Estimates from a network trained on simulations for materials that may not exist:

* amorphous Hf60Zn33Sb7 oxide: ML-r2SCAN+rVV10 (remark: a learned potential made the glass) density 8.28 g/cm³